{"formula": "MgF2(100) (P4_2/mnm)/AgCoO2(0001) (P6_3/mmc)", "xc": "ML-r2SCAN+rVV10", "remark": "this method failed a lab check", "work of separation W_sep [J/m^2]": 0.5}
{"formula": "Dy(0001) (P6_3/mmc)/NdSb(100) (Fm-3m)", "xc": "ML-r2SCAN+rVV10", "remark": "this method failed a lab check", "work of separation W_sep [J/m^2]": 1.8}
{"formula": "LaSF(001) (P4/nmm)/AlP(111)A (F-43m)", "xc": "ML-r2SCAN+rVV10", "remark": "this method failed a lab check", "work of separation W_sep [J/m^2]": 1.1}
{"formula": "Fm-3m KCl(110) on P63mc BeO(10-10)", "xc": "ML-r2SCAN+rVV10", "remark": "this method failed a lab check", "work of separation W_sep [J/m^2]": 0.4}
{"formula": "P63/mmc Ti2InN(0001) on P63/m Si3N4(0001)", "xc": "ML-r2SCAN+rVV10", "remark": "this method failed a lab check", "work of separation W_sep [J/m^2]": 4.5}
{"formula": "LaNi2(100) (Fd-3m)/Bi2O2Te(101) (I4/mmm)", "xc": "ML-r2SCAN+rVV10", "remark": "this method failed a lab check", "work of separation W_sep [J/m^2]": 2.4}
{"formula": "C2/m As2Te3(001) on R-3c Al2O3(0001), fit 2", "xc": "ML-r2SCAN+rVV10", "remark": "this method failed a lab check", "work of separation W_sep [J/m^2]": 0.5}
{"formula": "PrCd(100) (Pm-3m)/TiN(100) (Fm-3m), fit 2", "xc": "ML-r2SCAN+rVV10", "remark": "this method failed a lab check", "work of separation W_sep [J/m^2]": 1.6}
{"formula": "Fm-3m Mg2Ge(110) on P63/mmc SrCuAs(10-10)", "xc": "ML-r2SCAN+rVV10", "remark": "this method failed a lab check", "work of separation W_sep [J/m^2]": 1.1}
{"formula": "CoSi(110) (P2_13)/HfO2(001) (P4_2/nmc)", "xc": "ML-r2SCAN+rVV10", "remark": "this method failed a lab check", "work of separation W_sep [J/m^2]": 1.1}
{"formula": "Y2BiO2(001) (I4/mmm)/HfTe3(001) (P2_1/m)", "xc": "ML-r2SCAN+rVV10", "remark": "this method failed a lab check", "work of separation W_sep [J/m^2]": 1.9}
{"formula": "Fm-3m LiF(100) on Cmc21 Sr2Nb2O7(010), fit 2", "xc": "ML-r2SCAN+rVV10", "remark": "this method failed a lab check", "work of separation W_sep [J/m^2]": 0.5}
{"formula": "CaSnF6(01-12) (R-3)/GdNbO4(110) (C2/c)", "xc": "ML-r2SCAN+rVV10", "remark": "this method failed a lab check", "work of separation W_sep [J/m^2]": 0.9}
{"formula": "Pr2O2Se(0001) (P-3m1)/Sr2GeSe4(010) (Ama2)", "xc": "ML-r2SCAN+rVV10", "remark": "this method failed a lab check", "work of separation W_sep [J/m^2]": 0.6}
{"formula": "TiS3(001) (P2_1/m)/Sr3SiO5(100) (P4/ncc)", "xc": "ML-r2SCAN+rVV10", "remark": "this method failed a lab check", "work of separation W_sep [J/m^2]": 0.4}
{"formula": "Mo3B2(110) (P4/mbm)/AgO2(100) (Pa-3)", "xc": "ML-r2SCAN+rVV10", "remark": "this method failed a lab check", "work of separation W_sep [J/m^2]": 5.6}
{"formula": "MnAl(001) (P4/mmm)/BaCu2Se2(100) (Pnma)", "xc": "ML-r2SCAN+rVV10", "remark": "this method failed a lab check", "work of separation W_sep [J/m^2]": 2.4}
{"formula": "ZrSi2(010) (Cmcm)/SmSF(001) (P4/nmm)", "xc": "ML-r2SCAN+rVV10", "remark": "this method failed a lab check", "work of separation W_sep [J/m^2]": 1.6}
{"formula": "Pb(100) (Fm-3m)/RuSb2(101) (Pnnm)", "xc": "ML-r2SCAN+rVV10", "remark": "this method failed a lab check", "work of separation W_sep [J/m^2]": 1.4}
{"formula": "MgBr2(0001) (P-3m1)/ZnSe2(100) (Pa-3)", "xc": "ML-r2SCAN+rVV10", "remark": "this method failed a lab check", "work of separation W_sep [J/m^2]": 0.2}
{"formula": "TiAl(110) (P4/mmm)/TiPtGe(110) (F-43m), fit 2", "xc": "ML-r2SCAN+rVV10", "remark": "this method failed a lab check", "work of separation W_sep [J/m^2]": 3.2}
{"formula": "P63/mmc Mg(10-10) on I4/mcm Ta2Ni(101), fit 3", "xc": "ML-r2SCAN+rVV10", "remark": "this method failed a lab check", "work of separation W_sep [J/m^2]": 3.0}
{"formula": "VN(100) (Fm-3m)/CuGaS2(110) (I-42d)", "xc": "ML-r2SCAN+rVV10", "remark": "this method failed a lab check", "work of separation W_sep [J/m^2]": 0.8}
{"formula": "Mg3Sb2(10-11) (P-3m1)/ZnO(11-20) (P6_3mc)", "xc": "ML-r2SCAN+rVV10", "remark": "this method failed a lab check", "work of separation W_sep [J/m^2]": 1.3}
{"formula": "IrO2(110) (P4_2/mnm)/LiNbO2(0001) (P6_3/mmc)", "xc": "ML-r2SCAN+rVV10", "remark": "this method failed a lab check", "work of separation W_sep [J/m^2]": 1.8}
{"formula": "Pt2Ge(10-10) (P-62m)/RbCl(100) (Fm-3m)", "xc": "ML-r2SCAN+rVV10", "remark": "this method failed a lab check", "work of separation W_sep [J/m^2]": 0.4}
{"formula": "Li(100) (Im-3m)/RbN3(001) (I4/mcm)", "xc": "ML-r2SCAN+rVV10", "remark": "this method failed a lab check", "work of separation W_sep [J/m^2]": 0.7}
{"formula": "Fm-3m Xe(100) on P-4m2 Ga2AsP(001) [zincblende (100)]", "xc": "ML-r2SCAN+rVV10", "remark": "this method failed a lab check", "work of separation W_sep [J/m^2]": 0.2}
{"formula": "I41/a SrMoO4(001) on Cmcm Pd3Te2(010)", "xc": "ML-r2SCAN+rVV10", "remark": "this method failed a lab check", "work of separation W_sep [J/m^2]": 0.6}
{"formula": "Cmcm TiSi2(010) on R-3c IrF3(0001)", "xc": "ML-r2SCAN+rVV10", "remark": "this method failed a lab check", "work of separation W_sep [J/m^2]": 4.0}
{"formula": "InP(111)B (F-43m)/Ta3N5(001) (Cmcm)", "xc": "ML-r2SCAN+rVV10", "remark": "this method failed a lab check", "work of separation W_sep [J/m^2]": 1.5}
{"formula": "TaC(100) (Fm-3m)/BaSnO3(110) (Pm-3m), fit 2", "xc": "ML-r2SCAN+rVV10", "remark": "this method failed a lab check", "work of separation W_sep [J/m^2]": 1.8}